Machine-learning estimates, not calculations

| crystal | space group | system | theory | remark | result |
|---|---|---|---|---|---|
| zinc-blende InP | - | C–B defect pair (C_In–B_In) | surrogate hybrid DFT (HSE06) | - | binding energy for (B_In–C_In)^{+} formed from B_In^{0} + C_In^{+} (positive if bound) 0.1 eV |
| 4H-SiC | - | F–Cu defect pair (F_i–Cu_C) | ML-hybrid DFT (HSE06) | - | binding energy for neutral defects (positive if bound) 2.72 eV |
| hafnon (HfSiO4) | - | Be–C defect pair (Be_i–C_O) | ML-estimated hybrid DFT (HSE06) | - | binding energy for (C_O–Be_i)^{+} formed from C_O^{-} + Be_i^{2+} (positive if bound) 2.51 eV |
| bixbyite In2O3 | - | Ni–Cu defect pair (Ni_i–Cu_i) | ML-predicted hybrid DFT (HSE06) | shallow levels aren't counted | transition level ε(3+/2+) measured from the VBM 1.72 eV |
| 2H-WSe2 | - | Ni–vacancy defect pair (Ni_i–V_W) | surrogate hybrid DFT (HSE06) | - | binding energy for Fermi energy at mid-gap (positive if bound) 1.44 eV |
| α-quartz SiO2 | - | Y–S defect pair (Y_Si–S_O) | ML-hybrid DFT (HSE06) | shallow levels aren't counted | transition level ε(4+/3+) measured from the VBM 0.33 eV |
| wurtzite GaN | P63mc | N on Ga's site next to interstitial Be | estimated hybrid DFT (HSE06) | - | binding energy for (N_Ga–Be_i)^{2+} formed from N_Ga^{0} + Be_i^{2+} (positive if bound) 1.96 eV |
| CdTe | F-43m | Se migration by the vacancy mechanism, zinc-blende, on Te's site, paired with a vacancy of Te, charge 0 | surrogate DFT (r2SCAN) | - | migration barrier 1.86 eV |
| diamond-cubic Si | Fd-3m | interstitial Cl (Cl_i) diffusion, -1 charge state | surrogate DFT (r2SCAN) | - | migration barrier 1.29 eV |
| diamond-cubic Ge | - | C–P defect pair (C_i–P_Ge) | estimated hybrid DFT (HSE06) | - | binding energy for (P_Ge–C_i)^{0} formed from P_Ge^{+} + C_i^{-} (positive if bound) 0.88 eV |
| C | Fd-3m | N–Cu defect pair (N_i–Cu_i) | surrogate hybrid DFT (HSE06) | shallow levels aren't counted | transition level ε(0/-) measured from the VBM 4.8 eV |
| ordered Hf0.5Zr0.5O2 | Pc | Sc–Na defect pair (Sc_Hf–Na_Hf), an ordered alloy | surrogate hybrid DFT (HSE06) | - | binding energy for (Na_Hf–Sc_Hf)^{2-} formed from Na_Hf^{-} + Sc_Hf^{-} (positive if bound) 0.24 eV |
| alpha-SnO | P4/nmm | W on Sn's site next to Y on Sn's site | ML-hybrid DFT (HSE06) | - | binding energy for neutral defects (positive if bound) 0.17 eV |
| monoclinic HfO2 | P21/c | interstitial Cr next to interstitial O | ML-predicted hybrid DFT (HSE06) | shallow levels aren't counted | transition level ε(2+/+) measured down from the CBM 3.6 eV |
| zinc-blende SiGe | F-43m | interstitial Co next to interstitial Cr, an ordered alloy | ML-estimated hybrid DFT (HSE06) | shallow levels aren't counted | transition level ε(2+/+) measured from the VBM 0.32 eV |
| rock-salt TaC | Fm-3m | vacancy-mediated vanadium diffusion on the Ta sublattice | ML-DFT (r2SCAN) | - | migration barrier 4.74 eV |